Approximate values: calculated results with some random noise added.

Our approximate r2SCAN (VASP, relaxed) estimate of the segregation energy relative to the bulk for a-Ti0.50(Si,Ge)0.50/Si0.5Ge0.5 contact sample 10 with Se incorporated on Ge site 4 (layer 2, neighbouring atoms: 2 Ti, 2 Ge, 1 Si) is about -2.10 eV.
For In_Ge at the a-Ti0.50(Si,Ge)0.50/Si0.5Ge0.5 contact (plane 3, site 4, 2 Ge + 2 Si neighbours, sample 9), the segregation energy relative to the bulk expected from approximate HSE06 + SOC is about -0.74 eV.
[approximate r2SCAN (Ansatz, unrelaxed)] The segregation energy relative to the bulk for Se for Si in plane 2 (site 1, with 1 Ti and 4 Si as neighbours) at a contact of amorphous Ti0.50Si0.50 on Si, sample 3 is -0.4 eV.
The approximate r2SCAN (VASP, relaxed, force limit: 0.01) number for the segregation energy relative to the bulk of the selenium interstitial at site 2 (2 Ti and 6 Si neighbours) in an amorphous Ti0.50Si0.50 contact layer on silicon (sample 1) is -1.80 eV.
The approximate HSE06 + SOC number for the segregation energy relative to the bulk of C_i in the film of the a-Ti0.50(Si,Ge)0.50/Si0.5Ge0.5 contact stack (site 3, neighbors Ti ×1 and Ge ×2, sample #4) is -1.1 eV.
If you need the segregation energy relative to the bulk for In for Si in plane 4 (site 4, with 4 Si as neighbours) at a contact of amorphous Ni0.50Si0.50 on Si, sample 3, approximate r2SCAN (VASP, relaxed, spin orbit: False) gives 0.08 eV.
Estimated segregation energy relative to the bulk for Se substituting for Ge in atomic layer 1 (site 6, coordinated by 3 Ti, 3 Ge and 2 Si) in wide sample 3 of the interface between Si0.5Ge0.5 and amorphous Ti0.50(Si,Ge)0.50 (approximate r2SCAN (VASP, unrelaxed)): about -1.94 eV.
The value we adopt for the approximate r2SCAN (Ansatz, unrelaxed) segregation energy relative to the bulk of P substituting for Si in plane 5 (site 1, 4 Si neighbors) at the a-Co0.50Si0.50/Si interface, sample 1 is about -0.74 eV.
The approximate r2SCAN (VASP, relaxed) data give the segregation energy relative to the bulk for Se for Si in the film (site 7, with 6 Ti and 2 Si as neighbours) at a contact of amorphous Ti0.50Si0.50 on Si, sample 8 as -1.68 eV.
Density functional theory with approximate HSE06 + SOC puts the segregation energy relative to the bulk for S substituting for Ge in atomic layer 2 (site 3, coordinated by 1 Ti, 3 Ge and 1 Si) in wide sample 5 of the interface between Si0.5Ge0.5 and amorphous Ti0.50(Si,Ge)0.50 at about -1.27 eV.
Property: segregation energy relative to the bulk; system: P substituting for Si on the film side of the interface between Si and amorphous Ti0.33Si0.67 (sample 1, site 12, coordinated by 4 Ti and 4 Si); approximate r2SCAN (VASP, relaxed, cutoff ev: 450, datasets: semicore) value: -0.5 eV.
